Surrogate-model predictions for possibly hypothetical materials (not calculations):

With ML-r2SCAN, we obtain for the 6H-SiC(000-1)–Sm interface an interface energy per unit area of 0.97 J/m².
Calculations on DyAsS4 [I41/amd, #141] with ML-DD-r²SCANH (remark: 4f levels left out) yield an estimated energy gap of 2.97 eV.
Calculations on Rb3VTeSe3 [Pnma, #62] with ML-r2SCAN yield an electron effective mass m* of 3.2 m0.
With ML-r²SCAN+rVV10, we obtain for H4C6NF [C2/c, #15] an estimated energy gap of 3.18 eV.